# A fitted model's guesses for real and hypothetical materials

Formula, Symmetry, Functional, Reflectance at a wavelength of 650 nm [%]
Al2ZnLa2, "Immm, no. 71", ML-r2SCAN, 57.8
Zr5B4, "Pmmm, no. 47", ML-r2SCAN, 50.8
Ga2FeMg2Sc, "P-3m1, no. 164", ML-r2SCAN, 56.7
Sn2Zn2Ba3, "P6/m, no. 175", ML-r2SCAN, 45.1
Ti2Yb, "R-3m, no. 166", ML-r2SCAN, 58.5
Ni2CoY3, "Pnma, no. 62", ML-r2SCAN, 57.1
Ag3SmBa, "Cmcm, no. 63", ML-r2SCAN, 63.8
Ge3Ag2Au6, "C2/m, no. 12", ML-r2SCAN, 70.6
NiLaSiGe, "P4/nmm, no. 129", ML-r2SCAN, 46.0
Mg8PtGa2, Immm, ML-r2SCAN, 67.7
Pd5Cu4Ge, "P4/mmm, no. 123", ML-r2SCAN, 64.8
InCuPtLa, "F-43m, no. 216", ML-r2SCAN, 65.8
InSbSe, P4/nmm, ML-r2SCAN, 44.7
In2ZnPt2Sc, "P-3m1, no. 164", ML-r2SCAN, 59.5
SnAgCu2, "P4/mmm, no. 123", ML-r2SCAN, 71.6
NiPt2Si, "Pnma, no. 62", ML-r2SCAN, 57.7
Au2LaBa, "Amm2, no. 38", ML-r2SCAN, 58.6
Ir2MgNiSn6, P-3m1, ML-r2SCAN, 53.4
Zn2Mg2Sr, "C2/m, no. 12", ML-r2SCAN, 66.1
Zn3AuAg3, "Cmmm, no. 65", ML-r2SCAN, 81.8
Ir5Ta4Ti, "P4/mmm, no. 123", ML-r2SCAN, 43.6
Sn9Zr2Sr, "P4/mmm, no. 123", ML-r2SCAN, 69.2
BaAu2Ge, Cmcm, ML-r2SCAN, 47.2
Al2ZnRh2, "P-3m1, no. 164", ML-r2SCAN, 58.9
CuCoHf6, "I4/mmm, no. 139", ML-r2SCAN, 57.6
Mg2RhPr, "R3m, no. 160", ML-r2SCAN, 55.7
Pd5Y3, "P-62m, no. 189", ML-r2SCAN, 49.7
In3MgSr, "I4mm, no. 107", ML-r2SCAN, 61.0
CaSe5, Imma, ML-r2SCAN, 65.8
Hf4SiN2S, "P-6m2, no. 187", ML-r2SCAN, 58.5
AlIn4Zn3Ca2, "Cmcm, no. 63", ML-r2SCAN, 61.3
CuNi2Ir2, "C2/m, no. 12", ML-r2SCAN, 72.8